| crystal | symmetry | case | theory | energy of formation [eV] |
|---|---|---|---|---|
| ZnAl2IrO6 | No. 14 | neutral oxygen vacancy, O-rich | ML-r²SCAN | 3.79 |
| La3Ir4Ga4 | No. 71 | neutral gallium vacancy, Ga-rich | ML-r²SCAN | 1.88 |
| PdZrTeO6 | No. 163 | neutral zirconium vacancy, Zr-rich | ML-r²SCAN | 13.52 |
| Rb2LuNi2PtS6 | No. 9 | neutral sulfur vacancy, S-rich | ML-r2SCAN+rVV10 | 1.85 |
| BiRh2Te2 | No. 194 | neutral tellurium vacancy, Te-rich | ML-r2SCAN+rVV10 | 2.24 |
| LiYSe2 | No. 166 | neutral selenium vacancy, Se-rich | ML-r2SCAN+rVV10 | 4.75 |
| Er4Mg7Ge6 | Im-3m | neutral Mg vacancy, Mg-rich | ML-r²SCAN | 0.05 |
| TiPdCu2 | Pmmn | neutral Pd vacancy, Pd-rich | ML-r²SCAN | 2.28 |
| MgSnO | No. 47 | neutral tin vacancy, Sn-rich | ML-r²SCAN | 0.35 |
| Y6BiP3Se2 | No. 12 | neutral phosphorus vacancy, P-rich | ML-r²SCAN | 4.37 |
| NaSbBr4 | No. 13 | neutral bromine vacancy, Br-rich | ML-r2SCAN+rVV10 | 2.18 |
| Cs3SmSb2 | No. 49 | neutral samarium vacancy, Sm-rich | ML-r2SCAN+rVV10 | 3.45 |
| Ba2PdAu3 | No. 25 | neutral barium vacancy, Ba-rich | ML-r²SCAN | 3.48 |
| Ca2InN | No. 63 | neutral nitrogen vacancy, N-rich | ML-r²SCAN | 1.56 |
| W2MoN3 | No. 189 | neutral nitrogen vacancy, N-rich | ML-r²SCAN | 1.63 |
| CaIr4Sn6 | No. 121 | neutral calcium vacancy, Ca-rich | ML-r²SCAN | 2.76 |
| InSi2S | No. 166 | neutral sulfur vacancy, S-rich | ML-HSE | 2.89 |
| In2S3 | Cc | neutral S vacancy, S-rich | ML-r²SCAN | 1.30 |
| CaTi5O11 | No. 62 | neutral titanium vacancy, Ti-rich | ML-r²SCAN | 13.08 |
| K6CdAs2Se | No. 166 | neutral selenium vacancy, Se-rich | ML-r2SCAN+rVV10 | 4.30 |
| La2NiS4 | No. 64 | neutral nickel vacancy, Ni-rich | ML-r²SCAN | 1.15 |
| Ba3MgTa2O9 | P-3m1 | neutral O vacancy, O-rich | ML-r²SCAN | 6.89 |
| Co2HgSiTe3V | No. 8 | neutral cobalt vacancy, Co-rich | ML-r2SCAN+rVV10 | 0.78 |
| Sc2Mn2NbP2O12 | No. 46 | neutral manganese vacancy, Mn-rich | ML-r2SCAN+U | 3.48 |
| Cs2Ga2Te3Se | No. 15 | neutral tellurium vacancy, Te-rich | ML-r²SCAN | 2.07 |
| Sc3InN4 | No. 164 | neutral nitrogen vacancy, N-rich | ML-r²SCAN | 1.36 |
| Y2WO6 | No. 19 | neutral tungsten vacancy, W-rich | ML-r²SCAN | 14.93 |
| In3SbSe2 | No. 71 | neutral selenium vacancy, Se-rich | ML-r²SCAN | 1.91 |
| Sr5Pt2Ga5 | C2/m | neutral Ga vacancy, Ga-rich | ML-r²SCAN | 0.92 |
| Sr2Rh2Cu | No. 71 | neutral strontium vacancy, Sr-rich | ML-r²SCAN | 2.26 |
| BaLa2MnS5 | No. 140 | neutral manganese vacancy, Mn-rich | ML-r²SCAN | 3.44 |
| PuMg3Zn8F26 | No. 162 | neutral fluorine vacancy, F-rich | ML-r²SCAN | 4.18 |